Output of a DFT surrogate for known or invented materials (not simulated directly).

ML-r²SCAN gives tetragonal CeSbO4 (I41/amd) a magnetisation of 0.080 T.
ML-r2SCAN+U gives CuSrO2 (Pc) a magnetisation of 0.001 T.
ML-r²SCAN gives tetragonal barium copper sulfide Ba2CuS3 (P-4m2) a magnetisation of 0.014 T.
ML-r²SCAN predicts that triclinic CuIrAu intermetallic (P1) has a magnetisation of 0.016 T.
ML-r²SCAN gives rhombohedral vanadium zirconium nitride V6ZrN7 (R-3m) a magnetisation of 0.005 T.
ML-r²SCAN predicts that cubic HfNi12Ga3 intermetallic (Fm-3m) has a magnetisation of 0.141 T.
ML-r²SCAN gives trigonal Pa2FeIr intermetallic (P-3c1) a magnetisation of 0.044 T.
ML-r²SCAN gives Ni5Ir6As (Immm) a magnetisation of 0.328 T.